Sr2(SO4)F2 (P21/m)
functional: ML-r2SCAN meta-GGA
predicted least direct gap slope with log volume: -5.68 eV